Predictions of a model fitted to DFT for materials that may not exist (not first-principles results)

Calculations on S incorporated on the P sublattice (S<sub>P</sub>) in gallium aluminum phosphide GaAl<sub>3</sub>P<sub>4</sub> [P-43m, no. 215] (at the chemical potential limit most favorable to the defect) with ML-r²SCAN with HSE06 band edges (remark: further charges may be stable) yield a ΔE<sub>f</sub>(q = -1) with the Fermi energy at the VBM of 4.1 eV.